# Neural-network predictions for real and hypothetical materials

Within ML-r2SCAN meta-GGA, KGaSiO4 (P31c) is found to have a me* (∥ ab) of 0.46 m₀.

Within ML-r2SCAN meta-GGA, the SrCaPb(PO4)2(001) surface (P21/m) is found to have an estimated surface bandgap Eg of 4.81 eV.